Estimates, from a fitted model

# ML-estimated atomic volume Ω [Å³]; ML-estimated elastic modulus E [GPa]; ML-estimated thermal conductivity [W/(cm K)]
GeH₇I₃N₂Ti₂ is 17.79, 25.8, 0.016
MgGaAu0.92Co0.08 is 17.31, 99, 0.32
Na₂S₆Si₂Zn is 22.2, 38.4, 0.014
Cl₂Ga₂H₄Pt is 17.19, 18.6, 0.020
Co₃F₄P₃RbSe₁₀ is 23.7, 27.9, 0.014
GeO₇TeW (#14) is 13.50, 88, 0.022
Ba₀.₂Ca₂.₈ZnPtO₆ is 12.49, 154, 0.016
SrTm6PtI12 (R-3) is 37.2, 29.4, 0.0050
Au₂Cl₂Er₃ITe₃ is 28.8, 42.6, 0.0069
CdClH₇Si₂Zr₇ (#2) is 13.61, 151, 0.12
NaP2H8SN7O2 is 10.52, 24.9, 0.011
Co₃NNi₃O₄Se₉ is 17.96, 74, 0.025
YbPr3(CoP)8 is 14.98, 188, 0.12
BaCa₂O₇Si₂ is 13.87, 113, 0.020
Be₂O₈SrV₂ (#14) is 11.97, 109, 0.028
B₄Br₃FeKO₆ is 17.19, 43.7, 0.025